ML-r2SCAN+rVV10 shifted to the HSE06 gap predicts that KSr2BiO (P4/mmm) has a refractive index at 589 nm (across c) of 3.1.